Predictions of a model fitted to DFT for known or invented materials (not simulated directly):

compound; space group; system; functional; result
(100) N1 Ni2 surface; Fd-3m, no. 227; -; an ML model of the study of adsorption in HSE06+D4 (starting from r2SCAN's structures); HSE06+D4 adsorption energy of hydrogen -0.68 eV
(10-17) Rh9 V2 W1 surface; R-3m, no. 166; -; ML-RPBE; C adsorption energy (RPBE) 1.57 eV
(100) Cr7 O12 Sb1 surface; P1, no. 1; -; an ML model of the study of adsorption in HSE06 (starting from r2SCAN+rVV10's structures); adsorption energy E_ads of CO calculated with the HSE06 hybrid functional -0.71 eV
(110) manganese dioxide surface; P4₂/mnm, no. 136; -; ML-RPBE; H adsorption energy (RPBE) -1.93 eV
(001) N10 Ti2 W7 surface; I4/mmm, no. 139; -; ML-r2SCAN meta-GGA; sulfur adsorption energy calculated with the r²SCAN functional -1.18 eV
LaSc3Se6; P21/m; (101) surface; ML-r2SCAN meta-GGA; hydrogen adsorption energy calculated with the r²SCAN functional 0.35 eV
KPrCu2Sb2S6; Pmn21; (120) surface; ML-r2SCAN meta-GGA; hydrogen adsorption energy calculated with the r²SCAN functional -0.07 eV
(010) Hg1 Pd4 Te3 surface; Imm2, no. 44; -; an ML model of the study of adsorption in HSE06+D4 (starting from r2SCAN's structures); HSE06+D4 adsorption energy of hydrogen -0.02 eV
(001) N4 Re1 Ti4 surface; I4/m, no. 87; -; ML-RPBE; H adsorption energy (RPBE) -0.42 eV
(10-17) Fe8 Mn1 Nb3 surface; R3m, no. 160; -; ML-RPBE; N adsorption energy (RPBE) -1.73 eV
(103) manganese arsenide surface; I4₁md, no. 109; -; an ML model of the study of adsorption in HSE06 (starting from r2SCAN's structures); hybrid-DFT (HSE06) adsorption energy for *F -0.57 eV
(110) As1 Ru1 Ti1 surface; Ima2, no. 46; -; ML-r2SCAN meta-GGA; sulfur adsorption energy calculated with the r²SCAN functional -2.50 eV